Estimates, from a fitted model

Each compound, then its ML-estimated bulk modulus [gigapascals]
rhombohedral NiSiO$_3$ (nickel metasilicate) [R-3c, No. 167] 175
RbTi$_2$SnH$_3$O$_8$ 57
GeMo$_8$P$_6$ 219
Al3C3Cr2Mo4 185
CoC$_6$O$_4$N$_5$H$_{13}$I$_2$ 11.9
EuSc6Ge3Se4 72
Ca$_2$Ce(ZnO$_2$)$_4$ 114
Sm$_2$Mn$_2$O$_7$ 198